Machine-learning estimates, not calculations

ZnS (space group F-43m), mobile interstitial Sb in charge state +1, zinc-blende | ML-r2SCAN | rate-limiting migration barrier: 0.69 eV
4H-SiC, substitutional Mo on the Si sublattice diffusing with a Si vacancy [0] | surrogate r2SCAN | energy barrier for diffusion (excluding formation): 5.63 eV
La2O3 (space group P-3m1), +2 state of Ag interstitial, hexagonal | ML-estimated HSE06 | activation energy for migration: 0.99 eV
HfO2, 0 state of the interstitial Pd atom, polar orthorhombic | surrogate r2SCAN | hopping barrier for long-range diffusion: 1.28 eV
GaAs, mobile interstitial C in the -1 charge state, zinc-blende | ML-predicted r2SCAN | diffusion barrier: 0.93 eV
Si2N2O (space group Cmc21), mobile interstitial Lu in charge state +3, orthorhombic | surrogate r2SCAN | hopping barrier for long-range diffusion: 1.4 eV
Al2O3, Mo_i, q = +6, corundum | ML-r2SCAN | kinetic barrier to long-range diffusion: 4.81 eV
YF3, Pt interstitial [0], orthorhombic | estimated HSE06 | diffusion barrier: 1.15 eV
GeO2 (space group P42/mnm), Pd_i with charge 0, rutile | estimated HSE06 | migration barrier: 0.37 eV
CaF2, N_F–V_F pair, q = -1, fluorite-type | estimated r2SCAN | diffusion barrier: 1.41 eV
GaP, Ge(i) [+2], zinc-blende | ML-predicted r2SCAN | migration barrier: 1.38 eV
Y3Al5O12 (space group Ia-3d), O-site As with an adjacent O vacancy with charge -1, garnet | ML-estimated HSE06 | rate-limiting migration barrier: 3.79 eV
SnO2 (space group P42/mnm), Pd atom at an interstitial site, q = +1, rutile | ML-predicted r2SCAN | migration barrier: 0.4 eV
wurtzite GaN, Se in interstitial configuration in charge state 0 | ML-estimated r2SCAN | migration barrier: 1.22 eV
Si (space group Fd-3m), chromium migration by the vacancy mechanism, diamond-cubic, on Si's site, paired with a vacancy of Si, charge -2 | surrogate r2SCAN | energy barrier for diffusion (excluding formation): 1.61 eV
ZnTe (space group F-43m), migration of interstitial molybdenum, zinc-blende, charge +3 | estimated r2SCAN | migration barrier: 1.47 eV